Estimates for ideal, clean interfaces

| Formula | Method | Remark | Work of separation [J/m²] |
|---|---|---|---|
| cubic InSb(100) covered by inverse perovskite Ti₃AlN(100) | surrogate r2SCAN+rVV10 | this method failed a lab check: work of separation | 1.75 |
| ζ-Fe2N-type W₂C(101) covered by hexagonal Nb₃Se₄(112̄0) | surrogate r2SCAN+rVV10 | - | 2.5 |
| monoclinic Cu₂SnS₃(010) covered by Cu3Au-type VIr₃(110) | surrogate r2SCAN+rVV10 | this method failed a lab check: work of separation | 3.29 |
| tetragonal BiOI(001) covered by cubic SrTl(111) | surrogate r2SCAN+rVV10 | this method failed a lab check: work of separation | 0.73 |
| orthorhombic BaB₂Se₆(001) covered by NaCl-type NaI(110) | surrogate r2SCAN+rVV10 | - | 0.26 |
| β-CdUO₄(010) covered by tetragonal Y₂Ge₂O₇(001) | surrogate r2SCAN+rVV10 | - | 1.01 |
| orthorhombic ZrPtGe(100) covered by CuAu-type NbIr(110) | surrogate r2SCAN+rVV10 | - | 4.35 |
| tetragonal LaCuOSe(102) covered by orthorhombic In₄Se₃(010) | surrogate r2SCAN+rVV10 | - | 0.51 |
| hexagonal CuAlO₂(101̄0) covered by TiSi₂(111) [Fddd] | surrogate r2SCAN+rVV10 | this method failed a lab check: work of separation | 1.19 |
| hexagonal WSe₂(0001) covered by orthorhombic SrSnO₃(010) | surrogate r2SCAN+rVV10 | - | 0.48 |
| cubic Ir(100) covered by cubic LaTe(100) | surrogate r2SCAN+rVV10 | - | 2.99 |
| P-3m1 La2O3(0001) on I4/mmm RbAgO(110) | surrogate r2SCAN+rVV10 | - | 0.44 |
| Fd-3m LaRu2(100) on Fm-3m LaH2(110) | surrogate r2SCAN+rVV10 | - | 2.21 |
| orthorhombic Cu₂GeTe₃(101) covered by cubic Ti₂C(111) | surrogate r2SCAN+rVV10 | - | 3.05 |
| hexagonal Nb₃S₄(101̄0) covered by CaF2-type NiSi₂(111) | surrogate r2SCAN+rVV10 | - | 1.64 |
| tetragonal Cu₂HgGeS₄(103) covered by hexagonal Re(101̄1) | surrogate r2SCAN+rVV10 | this method failed a lab check: work of separation | 3.01 |
| B1 MgO(100) covered by cubic HfW₂(110) | surrogate r2SCAN+rVV10 | this method failed a lab check: work of separation | 1.52 |
| cubic Si(110) covered by tetragonal Zr₃Te(100) | surrogate r2SCAN+rVV10 | this method failed a lab check: work of separation | 3.14 |
| monoclinic NbTe₂(201̄) covered by hexagonal Ta₃AlC₂(0001) | surrogate r2SCAN+rVV10 | - | 1.94 |
| face-centered cubic Al(100) covered by body-centered cubic V(100) | surrogate r2SCAN+rVV10 | - | 3.78 |
| tetragonal NbPd₃(112) covered by cubic MgAg(111) | surrogate r2SCAN+rVV10 | - | 2.68 |
| Fm-3m AgBr(100) on R-3m Al4C3(0001) | surrogate r2SCAN+rVV10 | - | 0.62 |
| tetragonal Hf₅Te₄(110) covered by face-centered cubic Al(110) | surrogate r2SCAN+rVV10 | - | 1.05 |
| cubic Rb₂O(110) covered by CsCl-type HoRh(110) | surrogate r2SCAN+rVV10 | this method failed a lab check: work of separation | 1.46 |
| C15 PrPt₂(110) covered by orthorhombic Pd₃S(110) | surrogate r2SCAN+rVV10 | - | 3.29 |
| I4/m Ti5Te4(110) on Cmcm ZrSi(001) | surrogate r2SCAN+rVV10 | - | 1.27 |
| GdFeO3-type SrRuO₃(100) covered by L12-ordered CuAu₃(110) | surrogate r2SCAN+rVV10 | - | 1.99 |
| I41/a BaWO4(112) on F-43m BN(110) | surrogate r2SCAN+rVV10 | - | 1.11 |
| interface between NiAl(110) and HfO₂(1̄11) (baddeleyite structure) | surrogate r2SCAN+rVV10 | this method failed a lab check: a work of adhesion's change between two substrates | 1.03 |
| interface between W(110) and CaMoO₄(001) (scheelite structure) | surrogate r2SCAN+rVV10 | this method failed a lab check: a work of adhesion's change between two substrates | 1.63 |
| cubic BAs(100) covered by cubic Ca₃BiN(100) | surrogate r2SCAN+rVV10 | - | 2.14 |
| interface between Zn(0001) and B-ended MoB₂(0001) (rhombohedral MoB₂ structure) | surrogate r2SCAN+rVV10 | this method has passed no lab check, and failed one on pairs that react | 1.65 |